Estimates, from a fitted model

# ML-estimated electronic permittivity; ML-estimated mean atomic volume [Å³]; ML-estimated bandgap [eV]
CsI0.97Br0.03: 3.02 48 6.01
Cd$_4$Te$_7$In$_4$Se$_3$: 7.7 32 1.39
KFe$_2$Se$_{0.1}$S$_{2.9}$ (space group Cmcm): 6.0 23 0.72
Mg$_{0.9}$Ca$_{0.1}$S (space group Fm$\bar{3}$m): 4.95 18.3 4.93
Ba$_3$AlN$_3$: 6.3 22 1.28
K$_7$NbP$_4$: 5.2 32 1.58
RbGdZn3Se5: 5.7 26 2.48
Ti$_{0.023}$Cr$_{1.802}$Pb$_{0.2}$Se$_3$: 12.4 20 0.69
BaNb6O16: 5.4 13.0 3.37
FeSiSbO$_6$ (space group P4$_2$nm): 4.14 10.5 2.68
BrCl$_5$: 3.73 29 2.82
Al0.41In0.05Ga0.4968B0.0432N: 4.68 11.0 4.04
Sr$_4$LaScAg$_{18}$O$_{16}$: 5.6 16.1 1.91
CuF: 3.43 13.4 2.63
TlCdPBr$_8$: 4.28 32 3.05
V$_3$PbS$_6$: 12.3 18.5 0.45